Surrogate-model predictions for real and hypothetical materials (not calculations)

At the ML-r²SCAN+rVV10 level, P63/mmc CuS(0001) on P63/mmc WSe2(0001) (remark: this method failed a lab check) shows a work of separation (WoS) of 0.57 J/m^2.

At the ML-r²SCAN+rVV10 level, a film of cubic Li2O (111) on cubic Cu (111), fit 2 (remark: this method failed a lab check) shows a work of separation (WoS) of 0.68 J/m^2.

At the ML-r²SCAN+rVV10 level, a film of hexagonal Ni3N (0001) on cubic Al (111) (remark: this method failed a lab check) shows a work of separation (WoS) of 4.47 J/m^2.

According to ML-r²SCAN+rVV10, Pa-3 PdAs2(100) on F-43m InP(110) (remark: this method failed a lab check) has a work of separation (WoS) of 1.03 J/m^2.